These calculated values have been blurred a little, so none is exact

[approximate hybrid DFT (HSE06)] 2H-MoS2 (P63/mmc), Ti on Mo's site next to a vacancy of Mo: binding energy of the complex for neutral defects (positive = bound) = 1.03 eV
[approximate hybrid DFT (HSE06)] baddeleyite-type hafnium oxide, Ca_{Hf}-W_{Hf} associate: trap depth Ec − Et (-2/-3) = 0.67 eV
[approximate hybrid DFT (HSE06)] h-boron nitride (P6_3/mmc), O_{N}-O_{N} associate (remark: the host may rearrange around O_N–O_N(-2)): trap depth Ec − Et (-1/-2) = -0.12 eV
[approximate hybrid DFT (HSE06)] alpha-quartz silica, Sn_{Si}-H_{i} associate: binding energy of the complex for Sn_{Si}⁰ + H_{i}⁻¹ → (Sn_{Si}–H_{i})⁻¹ (positive = bound) = 2.02 eV
[approximate hybrid DFT (HSE06)] alpha-alumina, C_{Al}-Zr_{Al} associate (remark: C_Al–Zr_Al(-3) has rearranged away from the named sites; the host may rearrange around C_Al–Zr_Al(-3); the host may rearrange around C_Al(-3)): binding energy of the complex for C_{Al}⁻³ + Zr_{Al}⁰ → (C_{Al}–Zr_{Al})⁻³ (positive = bound) = 2.77 eV
[approximate hybrid DFT (HSE06)] CaF2 (Fm-3m), In migration by the interstitial mechanism, fluorite-type, charge +1 (remark: r2SCAN's barrier changed by -0.34 eV from the smaller supercell to the larger, so it may not be converged in the cell's size): migration barrier in all three dimensions = 1.76 eV
[approximate hybrid DFT (HSE06)] diamond-cubic germanium (Fd-3m), As_{Ge}-Bi_{Ge} associate: binding energy of the complex for neutral defects (positive = bound) = 0.47 eV
[approximate hybrid DFT (HSE06)] 2H-tungsten diselenide (P6_3/mmc), Cl_{Se}-P_{Se} associate: binding energy of the complex for Fermi level at the valence band maximum (positive = bound) = 0.24 eV
[approximate hybrid DFT (HSE06)] HZO (Pc), Si_{Hf}-Ta_{Hf} associate, an ordered alloy (remark: some electrons of Si_Hf–Ta_Hf(-4) may be the host's own; Si_Hf–Ta_Hf(-4) may not be converged; some electrons of Si_Hf(-2) may be the host's own): binding energy of the complex for Si_{Hf}⁻² + Ta_{Hf}⁻² → (Si_{Hf}–Ta_{Hf})⁻⁴ (positive = bound) = -0.13 eV
[approximate DFT (r2SCAN)] titanium dioxide (P4_2/mnm), F hopping between interstitial positions, rutile, singly negative (remark: In r2SCAN a form with the displaced host atom further from the guest, or the host further rearranged, lies up to 0.2 eV below the lowest compact form): migration barrier along [0 0 1] = 0.11 eV
[approximate hybrid DFT (HSE06)] rhombohedral perovskite lanthanum aluminate, Ca_{La}-Va_{Al} associate (remark: the host may rearrange around Ca_La–v_Al(0)): trap level Et − Ev (0/-4) = 1.81 eV
[approximate hybrid DFT (HSE06)] gallium antimonide (F-43m), Cu hopping between interstitial positions, zinc-blende, singly positive: migration barrier in all three dimensions = 0.15 eV
[approximate DFT (r2SCAN)] tantalum (Im-3m), Al–vacancy pair moving on the Ta sublattice, bcc: migration barrier in all three dimensions = 1.04 eV
[approximate hybrid DFT (HSE06)] 3C-silicon carbide, O_{C}-Va_{C} associate: binding energy of the complex for O_{C}⁺² + Va_{C}⁰ → (O_{C}–Va_{C})⁺² (positive = bound) = 1.1 eV
[approximate hybrid DFT (HSE06)] β-silicon nitride (P6_3/m), Ge_{Si}-Va_{N} associate: trap depth Ec − Et (0/-1) = 2.51 eV
[approximate hybrid DFT (HSE06)] zinc-blende SiGe, Sb_{Si}-F_{i} associate, an ordered alloy (remark: F_i can rearrange into a lower defect): binding energy of the complex for neutral defects (positive = bound) = 1.06 eV